Surrogate-model predictions (not first-principles results)

SrLaCuO3 in P42/nmc, (001) surface, from the bulk band edges by ML-HSE06 -> E_vac − E_VBM 3.94 eV
NbC(100)/ML PdS2 junction by ML-r²SCAN+rVV10 -> work of separation without relaxation 0.99 J m⁻²